non-crystalline Si0.78Ca0.22O1.339N0.294 was studied in ML-r2SCAN+rVV10 (remark: a learned potential made the glass), where its elastic modulus (E) equals 87 GPa.

Within ML-r2SCAN+rVV10, non-crystalline 77.3SiO2–16B2O3–6.7La2O3 (mol%) (remark: a learned potential made the glass) is found to have an elastic modulus (E) of 52.5 GPa.